Estimated by a model fitted to DFT

We ran estimated HSE06 hybrid DFT on Br on N's site next to Y on Ga's site in wurtzite GaN in P63mc (remark: shallow levels aren't counted) and found that its trap level Et − Ev (+2/0) is 2.92 eV.

When a strontium atom occupying a hafnium lattice site complexed with chromium in an interstitial position in ferroelectric orthorhombic HfO₂ is calculated with ML-HSE06 hybrid DFT (remark: shallow levels aren't counted), the trap level Et − Ev (-2/-3) is 5.29 eV.